Estimates from a network trained on simulations for possibly hypothetical materials

cubic RuCoHfGe in F$\bar{4}$3m was studied in ML-DFT (r2SCAN), where its bulk modulus B equals 201 GPa. Within ML-r2SCAN+rVV10 with HSE06 band edges, Fm-3m SrS(100) on P3221 SiO2(10-10) is found to have a conduction band offset E$_c$(SrS) − E$_c$(SiO$_2$) of -1.84 eV. Within ML-DFT (r2SCAN), orthorhombic CoSi$_4$Pt$_3$ in Immm is found to have a mean atomic volume of 14.5 Å³/atom. orthorhombic P$_6$IrAl$_5$ in Cmmm was studied in ML-DFT (r2SCAN), where its product of bulk resistivity and mean free path (ρ$_{0λ}$) along the optimal axis equals 24.0 ×10⁻¹⁶ Ω m².